Machine-learning estimates, not calculations

Formula  Space group  System  Functional  Result
α-quartz SiO2  -  C_i interstitial beside substitutional C on the O sublattice  ML-HSE06  pair binding energy (C_O(-1) + C_i(0) → C_O–C_i(-1)) 3.51 eV
ZB GaAs  -  Be_Ga-C_i pair  estimated HSE06  binding energy (positive if they attract) (between neutral defects) 1.22 eV
crystalline InGaZnO4, with Ga and Zn ordered in rows  -  Zn vacancy beside Si replacing a Zn atom  ML-estimated HSE06  complex binding energy with E_F at the valence band's top -0.6 eV
monoclinic HfO2  -  Lu on Hf's site next to interstitial Fe  surrogate HSE06  pair binding energy for a Fermi level at the host's own trapped hole's level 0.71 eV
wurtzite GaN  -  interstitial F next to interstitial Li  ML-predicted HSE06  energy lowering upon pairing, F_i(-1) + Li_i(+1) → F_i–Li_i(0) 0.91 eV
monoclinic ZrO2  -  Hf_Zr-N_i complex  ML-HSE06  binding energy associated with Hf_Zr(0) + N_i(-2) → Hf_Zr–N_i(-2) 0.04 eV
diamond cubic Si  Fd-3m  single S atom replacing Si and the Na interstitial on neighbouring sites  surrogate HSE06  pair binding energy at total charge +2 -0.14 eV
fluorite CaF2  -  Cl on the F site next to Si at a Ca site  ML-HSE06  binding energy (positive if they attract) (Cl_F(0) + Si_Ca(+2) → Cl_F–Si_Ca(+2)) 1.35 eV
β-Ga2O3  -  one O atom in an interstitial position and C on the O sublattice on neighbouring sites  ML-estimated HSE06  binding energy, neutral complex from neutral partners 2.03 eV
wurtzite AlN  -  nearest-neighbour pair of an interstitial K atom and substitutional Ta on the Al site  surrogate HSE06  binding energy (positive if they attract) (Ta_Al(-1) + K_i(+1) → Ta_Al–K_i(0)) 1.31 eV
2H-WS2  P63/mmc  N on S's site next to Sc on W's site  ML-estimated HSE06  charge-neutral pair binding energy 0.6 eV
rutile SnO2  -  As atom occupying an O site next to substitutional Si on the Sn sublattice  estimated HSE06  neutral binding energy 0.92 eV